Estimates from a network trained on simulations for real and hypothetical materials

We ran ML-r²SCAN on La3ScIn2 (space group Cmmm) and found that its hydrostatic bulk modulus is 45 GPa.
When TaNb4B6 (space group Cmmm) is calculated with ML-r²SCAN, the interband ε2 (2 eV) is 19.3.
When Mn₂HfSi (space group Cmcm) is calculated with ML-r²SCAN, the log moment slope with log volume is 1.21.
We ran ML-r2SCAN+rVV10 on In2Hg10Sb6F5 (space group P21) and found that its formation energy with spin-orbit coupling is -0.66 eV/atom.
When LiSnCrO₄ (space group Imma) is calculated with ML-r2SCAN+U, the distance to the next valence band of its spin is 0.008 eV.
We ran ML-r²SCAN on NaMgSb (space group P4/nmm) and found that its electron Frohlich coupling is 1.00.
We ran ML-r2SCAN+rVV10 on CuCo₂AlS₄ (space group Pmn2₁) (300 K) and found that its frequency below which heat is carried (90%) is 79 cm-1.
We ran ML-r²SCAN on CsRbSrPuTe₃O₃ (space group P1) and found that its estimated least direct gap with spin-orbit coupling is 0.36 eV.
When LaAl₇TlCdAu (space group Cm) is calculated with ML-r²SCAN, the interband ε2 (0.75 eV) is 69.
When SrNi₂O₃ (space group Cmmm) is calculated with ML-PBEsol+U, the strongest infrared line's intensity is 937 km/mol.
We ran ML-r2SCAN+rVV10 on BaLaAsTe (space group R3m) and found that its mean phonon frequency is 102 cm-1.
When La₃Mn₂Sb₆ (space group I4/mmm) is calculated with ML-GGA-PBEsol, the lead of parallel spins over the best other order is -84 meV per magnetic atom.
We ran ML-r2SCAN+U+rVV10 shifted to the HSE06 gap on GaVO₂Br₂ (space group Pmm2) and found that its efficiency of an ideal solar cell 0.5 μm thick by direct absorption is 4.3 %.
When the interface between MoPt₂Si₃ and SiGe(110) is calculated with ML-r2SCAN with HSE06 band edges (remark: this method failed a lab check), the hole barrier is 0.20 eV.
When InSb(111)A/Ti₂AlN(0001) is calculated with ML-r2SCAN+rVV10, the shortest distance across is 2.70 Å.
When Ruddlesden–Popper Na₂Gd₂Ti₃O₁₀ is calculated with ML-r²SCAN, the mean field temperature is 7.2 K.
When HfZrGe₂ (space group Pmc2₁) is calculated with ML-r²SCAN, the absorption of a small sphere in water (400 to 700 nm) is 14.0 μm²/μm³.
We ran ML-r²SCAN on La8Hf2FeAg2Pd2 (space group P-43m) and found that its absorption of a small sphere in water (400 to 700 nm) is 19.7 μm²/μm³.
We ran ML-r2SCAN+rVV10 and r2SCAN on NaGaO₂ (space group Cm) and found that its total infrared intensity is 1658 km/mol.
We ran ML-r2SCAN shifted to the HSE06 gap on LaHS (space group P63/mcm) and found that its refractive index at 589 nm (across c) is 2.63.
When ErIn3As (space group I4mm) is calculated with ML-r²SCAN, the lowest plasma frequency is 3.07 eV.
When the (001) surface plane of BaV₄O₉ (space group P4/n) is calculated with ML-r2SCAN+U, the tensile surface stress averaged over directions is 0.20 N/m.
When the (001) surface plane of MnTe (space group P4₂/m) is calculated with ML-r²SCAN, the tensile surface stress averaged over directions is 0.11 N/m.
We ran ML-r²SCAN on La₂Pd₅Zn₁₂ (space group R-3m) and found that its interband ε2 (5 eV) is 6.69.
We ran ML-r2SCAN and r2SCAN+rVV10 on Na2IrH7 (space group C2/c) and found that its highest polar longitudinal frequency is 2246 cm-1.
We ran ML-r²SCAN on Ti4Ir3Au2 (space group Cmcm) and found that its cohesive energy is 5.94 eV/atom.
We ran ML-r²SCAN on ThRuAsO (space group P3) and found that its volume is 17.8 Å³ per atom.
When the (0001) surface plane of SrZn₂P₂ (space group P-3m1) (from the bulk band edges) is calculated with ML-r²SCAN, the electron affinity is 3.62 eV.
We ran ML-r²SCAN on Nb5Re6Al (space group Immm) and found that its mean interband ε2 from 800 to 2500 nm is 37.0.
When Mo(110)/TiS₃(10-1), coincidence cell 2 is calculated with ML-r2SCAN+rVV10, the shortest distance across is 2.33 Å.
When Y₃Sc₂PdAs₆ (space group C2/m) is calculated with ML-r2SCAN+rVV10, the interband ε2 (1.25 eV) is 14.7.